the SrHf0.5Sn0.5O3/SrZr0.25Hf0.75O3 heterojunction on Sr0.5Pb0.5HfO3(001) was studied in an ML model of a dielectric-dependent hybrid+SOC (remark: this method failed a lab check), where its valence band step from the second layer to the first layer equals -0.1 eV.
the BaHf0.75Ge0.25O3/PbHfO3 heterojunction on KNbO3(001) was studied in an ML model of a dielectric-dependent hybrid+SOC (remark: this method failed a lab check), where its valence band step from the second layer to the first layer equals -1.0 eV.
Within an ML model of a dielectric-dependent hybrid+SOC, SrZr0.25Ti0.75O3/KNb0.25Sb0.75O3 on SrTiO3(001) (remark: this method failed a lab check) is found to have a valence band step from the second layer to the first layer of 0.6 eV.
Within an ML model of a dielectric-dependent hybrid+SOC, the β-Al1.25In0.5Ga0.25O3/β-In0.5Ga1.5O3 heterojunction on β-Al0.75In0.5Ga0.75O3(010) (remark: this method failed a lab check) is found to have a valence band step from the second layer to the first layer of -0.2 eV.
the Ba0.5Pb0.5Hf0.5Sn0.5O3/AgTa0.75Nb0.25O3 heterojunction on Ba0.5Ca0.5Zr0.75Ti0.25O3(001) was studied in an ML model of a dielectric-dependent hybrid+SOC (remark: this method failed a lab check), where its valence band step from the second layer to the first layer equals -0.4 eV.
the β-AlIn0.25Ga0.75O3/β-Al0.25In0.25Ga1.5O3 heterojunction on β-Al0.75Ga1.25O3(001) was studied in an ML model of a dielectric-dependent hybrid+SOC (remark: this method failed a lab check), where its valence band step from the second layer to the first layer equals -0.2 eV.
the KTa0.75Nb0.25O3/LaAl0.25Y0.75O3 heterojunction on Ba0.5Ca0.5HfO3(001) was studied in an ML model of a dielectric-dependent hybrid+SOC (remark: this method failed a lab check), where its valence band step from the second layer to the first layer equals 0.2 eV.
the β-Al1.5Ga0.5O3/β-Al0.75In0.5Ga0.75O3 heterojunction on β-Al0.75Ga1.25O3(010) was studied in an ML model of a dielectric-dependent hybrid+SOC (remark: this method failed a lab check), where its valence band step from the second layer to the first layer equals -0.2 eV.
Within an ML model of a dielectric-dependent hybrid+SOC, β-Al1.25In0.25Ga0.5O3/β-Al1.25Ga0.75O3 on β-Al1.5In0.25Ga0.25O3(010) (remark: this method failed a lab check) is found to have a valence band step from the second layer to the first layer of -0.1 eV.
Within an ML model of a dielectric-dependent hybrid+SOC, the SrTiO3/YAlO3 heterojunction on YInTe3(001) (remark: this method failed a lab check) is found to have a valence band step from the second layer to the first layer of 0.5 eV.
the LaScO3/KTaO3 heterojunction on YScS3(001) was studied in an ML model of a dielectric-dependent hybrid+SOC (remark: this method failed a lab check), where its valence band step from the second layer to the first layer equals 0.3 eV.
Within an ML model of a dielectric-dependent hybrid+SOC, the β-Ga2O3/β-Al1.25In0.5Ga0.25O3 heterojunction on β-Al1.25In0.25Ga0.5O3(010) (remark: this method failed a lab check) is found to have a valence band step from the second layer to the first layer of 0.1 eV.
Within an ML model of a dielectric-dependent hybrid+SOC, the AgTa0.25Sb0.75O3/CaSnO3 heterojunction on YInO3(001) (remark: this method failed a lab check) is found to have a valence band step from the second layer to the first layer of 1.1 eV.
Within an ML model of a dielectric-dependent hybrid+SOC, the PbTiO3/YScO3 heterojunction on KTaO3(001) (remark: this method failed a lab check) is found to have a valence band step from the second layer to the first layer of 1.1 eV.
Within an ML model of a dielectric-dependent hybrid+SOC, the SrHfO3/AgNbO3 heterojunction on SrZr0.5Sn0.5O3(001) (remark: this method failed a lab check) is found to have a valence band step from the second layer to the first layer of -1.3 eV.
Ba0.5Sr0.5Sn0.25Ti0.75O3/Ba0.5Sr0.5HfO3 on LaScO3(001) was studied in an ML model of a dielectric-dependent hybrid+SOC (remark: this method failed a lab check), where its valence band step from the second layer to the first layer equals 0.6 eV.